Estimates for ideal, clean interfaces

* TaSb2 (20-1) on a Ba2ZrO4 (110) substrate: ML-predicted r2SCAN+rVV10 (remark: this method failed a lab check: work of separation) ideal work of separation 1.01 J/m^2
* R-3m SrSn2As2(0001) on Pm-3m SrTl(111): ML-predicted r2SCAN+rVV10 ideal work of separation 0.98 J/m^2
* Pn-3m SiC2N4(111) on F-43m InSb(111)A: ML-predicted r2SCAN+rVV10 ideal work of separation 0.96 J/m^2
* R-3m LiPb(01-12) on Fm-3m Al(110): ML-predicted r2SCAN+rVV10 ideal work of separation 1.1 J/m^2
* NbC (100) on a CoGa (110) substrate: ML-predicted r2SCAN+rVV10 ideal work of separation 2.22 J/m^2
* SrHfO3 (001) on a MgRh2O4 (110) substrate: ML-predicted r2SCAN+rVV10 ideal work of separation 3.05 J/m^2
* Pm-3m NbIr3(110) on Cmcm BaPdS2(110): ML-predicted r2SCAN+rVV10 (remark: this method failed a lab check: work of separation) ideal work of separation 2.09 J/m^2
* PrCd (111) on a Ti2AlN (0001) substrate: ML-predicted r2SCAN+rVV10 ideal work of separation 2.71 J/m^2
* Ru (0001) on a Pt2B (0001) substrate: ML-predicted r2SCAN+rVV10 ideal work of separation 4.26 J/m^2
* Hf (10-10) on a LaRh (010) substrate: ML-predicted r2SCAN+rVV10 ideal work of separation 2.6 J/m^2
* I4/mmm NbGa3(101) on Pnma CaSc2O4(100): ML-predicted r2SCAN+rVV10 (remark: this method failed a lab check: work of separation) ideal work of separation 0.91 J/m^2
* TbZn (100) on a La2O2Te (101) substrate: ML-predicted r2SCAN+rVV10 (remark: this method failed a lab check: work of separation) ideal work of separation 1.3 J/m^2
* Pd3B (001) on a Ti5Si3 (10-11) substrate: ML-predicted r2SCAN+rVV10 ideal work of separation 3.67 J/m^2
* Pt3Sn (111) on WO3 (−101): ML-predicted r2SCAN+rVV10 (remark: this method failed a lab check: a work of adhesion's change between two substrates) ideal work of separation 0.63 J/m^2
* triclinic HfZrO4 (001) [baddeleyite (001)] on a SrMg2As2 (0001) substrate: ML-predicted r2SCAN+rVV10 ideal work of separation 1.6 J/m^2
* Ti (0001) on a TmTl (111) substrate: ML-predicted r2SCAN+rVV10 ideal work of separation 2.73 J/m^2
* LaNi2 (111) on a BaPd (010) substrate: ML-predicted r2SCAN+rVV10 ideal work of separation 1.22 J/m^2
* Ta3B2 (110) on a BaMg2As2 (10-11) substrate: ML-predicted r2SCAN+rVV10 (remark: this method failed a lab check: work of separation) ideal work of separation 1.85 J/m^2
* Pm-3m TmAu(111) on R3m MoS2(0001): ML-predicted r2SCAN+rVV10 (remark: this method failed a lab check: work of separation) ideal work of separation 1.52 J/m^2
* cubic TaN (100) on a Ni (100) substrate: ML-predicted r2SCAN+rVV10 ideal work of separation 3.35 J/m^2
* Ag (111) on Mo-terminated SrMoO3 (001): ML-predicted r2SCAN+rVV10 (remark: this method has passed no lab check, and failed one on pairs that react) ideal work of separation 1.33 J/m^2
* hexagonal MoS2 (0001) on a PtF4 (100) substrate: ML-predicted r2SCAN+rVV10 ideal work of separation 0.51 J/m^2
* P63/mmc RhTe(10-10) on P63/m Si3N4(10-10): ML-predicted r2SCAN+rVV10 (remark: this method failed a lab check: work of separation) ideal work of separation 1.12 J/m^2
* Pm-3m LaSn3(111) on P-3m1 PtSe2(0001): ML-predicted r2SCAN+rVV10 ideal work of separation 0.77 J/m^2